IrTe₂ in contact with Ge(110) by ML-DFT (r2SCAN) -> interface energy 0.47 J/m²